Compound	Space group	System	Functional	Remark	Result
Hf2CN4	P-3m1	vanadium at the hafnium position	ML-r2SCAN with HSE06 band edges	further charges may be stable	transition level above valence band (+1/0) 1.67 eV
Zr6MnS2	P-62m	(11-21) surface	ML-r2SCAN	-	work function 3.53 eV
SrGdO4Cl	C2/m	(001) surface, from the bulk band edges	ML-HSE06	-	ionization potential 7.48 eV
PdGe11O24	P-1	-	ML-r2SCAN	-	bulk modulus 251 GPa
VCs4Se4	I41/acd	-	ML-r2SCAN	-	bulk modulus 15.6 GPa
BAlP2	P-4m2	tin at the aluminum position, under the most favorable growth conditions for the defect	ML-r2SCAN with HSE06 band edges	further charges may be stable	formation energy with Fermi level in mid gap 0.62 eV
AlInP2	P-4m2	germanium at the aluminum position	an ML model of the study of a defect (r2SCAN, against HSE06's band edges)	further charges may be stable	defect's formation energy in mid-gap, under the growth that favours it 0.35 eV
Ti (titanium)	P63/mmc	Al at infinite dilution	ML-r2SCAN	-	heat of solution from its element -1.01 eV